{"formula": "TlPd₃O₆ (thallium palladium oxide)", "sg": "Cmmm", "xc": "ML-PBEsol", "enthalpy of formation [eV per atom]": -0.57}
{"formula": "Ba-Mg-Zn compound BaMgZn₃", "sg": "Cmcm", "case": "(170) surface", "xc": "ML-r2SCAN+rVV10", "E_vac − EF [eV]": 3.07}
{"formula": "GaN (101̄0)–LaRu₂ interface", "xc": "ML-r2SCAN with HSE06 band edges", "remark": "this method failed a lab check", "Schottky barrier height for electrons [eV]": 1.23}
{"formula": "CdS (101̄0)–Ir₂Si interface", "xc": "ML-r2SCAN", "interfacial energy σ [J m-2]": 1.24}
{"formula": "Rb3LiBr4", "sg": "P4/nmm", "case": "(001) surface", "xc": "ML-r2SCAN+rVV10", "surface energy [J m-2]": 0.19}
{"formula": "GaCrTe₃ (gallium chromium telluride)", "sg": "Pnma", "xc": "ML-r2SCAN+rVV10, quasi-harmonic to first order", "r2SCAN-calculated average linear thermal expansivity at T = 300 K [×10⁻⁶ K⁻¹]": 10.2}
{"formula": "In₀.₁₈₇₅Al₀.₈₁₂₅P₀.₄₃₇₅Sb₀.₅₆₂₅–In₀.₅Al₀.₀₆₂₅Ga₀.₄₃₇₅As heterointerface, (110) orientation, at the in-plane lattice constant of InAs", "xc": "ML-HSE06 with spin–orbit coupling", "remark": "this method failed a lab check", "CBO (second layer − the first layer) [eV]": -1.07}
{"formula": "Ru (101̄1)/single-layer ZrS₃ contact", "xc": "ML-r2SCAN+rVV10", "Wad (unrelaxed) [J m-2]": 4.21}
{"formula": "Ag alloyed with Pb (T = 500 K)", "xc": "ML-r2SCAN", "grain boundary segregation free energy [eV]": -0.32}
{"formula": "NaSbO₃–PbGe₀.₇₅Ti₀.₂₅O₃ heterointerface, (001) orientation, at the in-plane lattice constant of CaTiO₃", "xc": "an ML model of a dielectric-dependent hybrid with spin–orbit coupling", "remark": "this method failed a lab check", "CBO (second layer − the first layer) [eV]": 0.81}
{"formula": "Ti6In2Pd15Pt", "sg": "R-3m", "xc": "ML-r2SCAN", "plasma energy ħω_p [eV]": 2.36}
{"formula": "In0.1875Al0.8125N/Al0.125Ga0.875N on Al0.75Ga0.25N(10−10)", "xc": "ML-HSE06 with spin–orbit coupling", "remark": "this method failed a lab check", "VBO (first layer − the second layer) [eV]": -0.26}
{"formula": "PbHfO3/KTaO3 on AgNbO3(001)", "xc": "an ML model of a dielectric-dependent hybrid with spin–orbit coupling", "remark": "this method failed a lab check", "VBO (first layer − the second layer) [eV]": 1.05}
{"formula": "PdSi", "sg": "Pnma", "xc": "ML-r2SCAN", "average linear thermal expansion coefficient at 300 K [×10⁻⁶ K⁻¹]": 10.2}
{"formula": "melt-quenched amorphous As₀.₄₅Se₀.₃Sb₀.₂₅", "xc": "ML-r2SCAN+rVV10", "remark": "a learned potential made the glass", "mass density (ρ) [g/cm³]": 5.13}
{"formula": "Ag-Al compound Ag₃Al", "sg": "Pmmm", "xc": "ML-r2SCAN", "plasma energy ħω_p [eV]": 7.86}
{"formula": "amorphous Pr1O0.91N0.39 on InGaAs2", "xc": "ML-r2SCAN with hybrid band edges", "remark": "a learned potential made the glass; this method failed a lab check; 4f levels left out", "conduction-edge offset (barrier for electrons) [eV]": 1.55}
{"formula": "Ge₂MoO₆", "sg": "C2/c", "xc": "ML-r2SCAN+U+rVV10", "remark": "without LO-TO splitting", "highest Γ-point phonon frequency [cm^-1]": 946}
{"formula": "Ba-Na-Tc compound BaNaTc", "sg": "P6₃/mmc", "case": "Tc/Na site exchange, charge: 0", "xc": "ML-r2SCAN", "antisite pair formation energy (nearby sites) [eV]": 1.96}
{"formula": "chalcopyrite-type CuPN₂ (100)/c-BN (110) heterointerface", "xc": "ML-r2SCAN+rVV10 with HSE06 band edges", "VBO (film − the substrate) [eV]": 1.17}
{"formula": "Mo3Pb on amorphous HfO2", "xc": "ML-r2SCAN", "remark": "a learned potential made the glass", "W_sep (unrelaxed) [J m-2]": 0.68}
{"formula": "Sr₂GeSe₄", "sg": "Ama2", "case": "Zn at the Sr position (Zn_Sr)", "xc": "ML-r2SCAN+rVV10 with HSE06 band edges", "remark": "further charges may be stable", "E(0/-1) - E_VBM [eV]": 2.43}
{"formula": "LuYO2(O2)", "sg": "P312", "xc": "ML-HSE06", "predicted electronic band gap [eV]": 5.75}
{"formula": "melt-quenched amorphous Te₀.₃₇Se₀.₂₄Ge₀.₂₁Si₀.₀₉As₀.₀₉", "xc": "an ML model of a learned potential", "mass density (ρ) [g/cm³]": 4.60}
{"formula": "Mo₂ReCo₂C₂ (molybdenum rhenium cobalt carbide)", "sg": "P6₃mc", "xc": "ML-r2SCAN", "shear elastic modulus [GPa]": 155}
{"formula": "Ba₂SmInTe₅ (barium samarium indium telluride)", "sg": "Cmc2₁", "xc": "ML-r2SCAN+rVV10", "electron effective mass [m_e]": 0.260}
{"formula": "Hf₃NiSi₃ (hafnium nickel silicide)", "sg": "C2/m", "xc": "ML-r2SCAN", "enthalpy of formation [eV per atom]": -0.88}
{"formula": "Mg (0001)/single-layer SnS₂ contact", "xc": "ML-r2SCAN+rVV10 with HSE06 band edges", "remark": "this method failed a lab check", "Schottky barrier height for electrons [eV]": 0.50}
{"formula": "ZrZnBiN₃ (zirconium zinc bismuth nitride)", "sg": "Pna2₁", "case": "Zr/Zn site exchange, charge: 0", "xc": "ML-r2SCAN", "antisite pair formation energy (nearby sites) [eV]": 1.08}
{"formula": "Ni₁₁Sc₁₂Ge₂B₁₆", "sg": "P1", "xc": "ML-r2SCAN", "B0 [GPa]": 165}
{"formula": "Sc4Mo12N21", "sg": "P-62m", "xc": "ML-HSE06", "predicted electronic band gap [eV]": 0.00}
{"formula": "melt-quenched amorphous Bi₀.₅₂Zr₀.₄₈O₁.₇₄", "xc": "ML-r2SCAN+rVV10", "remark": "a learned potential made the glass", "mass density (ρ) [g/cm³]": 7.14}